Every entry in this file is a machine-learned estimate of what the listed functional would return, not a calculated or measured result. Some random noise has been added.

At the ML-r2SCAN level, the interfacial dopant segregation energy for a single H interstitial sitting between the ScNiGa2 (relaxed from COD 1522446) film and the Si(001) surface (remark: an idealized interface) is about -1.1 eV.
Result for an interface holding 1.2e15 atoms/cm² of O between Ag(111) and RuO2(110) (rutile structure) (remark: this method has passed no lab check, and failed one on pairs that react), ML-r2SCAN+rVV10 level, interfacial work of separation (both surfaces relaxed, impurity retained by the one that binds it more strongly): 1.94 J/m².
The predicted complex binding energy (sum of the two neutral formation energies minus that of the neutral pair) for Ca substituting for Ge and an extra Au atom between lattice sites on neighbouring sites in germanium, using ML-HSE06, is 2.7 eV.
Density functional theory with ML-r2SCAN puts the relaxed separation work for Pt(001) in contact with C54-type TiSi2(001) across an interface containing 2.6 Si atoms per square nanometre (remark: not checked against measurements) at 3.91 J/m2.
In the case of the TiCu/Si(001) heterointerface hosting the Ag interstitial (remark: an idealized interface), the best-site segregation energy from ML-r2SCAN is about -2.8 eV.
The ML-HSE06 number for the neutral-pair binding energy (positive when the pair is more stable than its separate neutral parts) of a pair of adjacent defects in monolayer MoSe2 comprising a single Al adatom and an extra Ni atom on the monolayer is about 1.3 eV.
Here the relaxed work of separation for CuZn(110) on fluorite-type CoSi2(111) with F impurities at 9.2e14 cm⁻² trapped beneath the film (remark: this method has passed no lab check, and failed one on pairs that react) is given by ML-r2SCAN+rVV10 as about 0.7 J/m2.
In the ML-r2SCAN description of the interface between Ni(001) and Pd-ended delafossite-type PdCoO2(0001) containing S at 0.69 monolayer coverage (remark: not checked against measurements), the impurity-modified work of separation is 2.72 J/m².
For a system consisting of a substitutional Zn atom in the interfacial region of Pt2Si (ThH2 type)/SiGe(110) (remark: an idealized interface), the ML-r2SCAN interfacial dopant segregation energy is -0.26 eV.
Question: For Mo substituting for Si directly beside interstitial Mn in silicon, what is the pair binding energy (neutral charge states, negative if unbound) in ML-HSE06? Answer: 2.3 eV.
ML-HSE06 puts the total association energy (energy released when the vacancy and all dopants come together, all species neutral) for a dopant-vacancy complex of composition Te2V in silicon at 5.8 eV.
